Output of a DFT surrogate for real and hypothetical materials (not first-principles results):

1. Sc3Cu4S4O2 (space group #139): ML-r²SCAN interband ε2 (1.5 eV) 2.5
2. Y2RhB10 (space group #55): ML-r²SCAN interband ε2 (1.5 eV) 10
3. Tm2Zn3TeAl4 (space group #115): ML-r²SCAN interband ε2 (1.5 eV) 31
4. ScHfIrAu (space group #99): ML-r²SCAN interband ε2 (1.5 eV) 15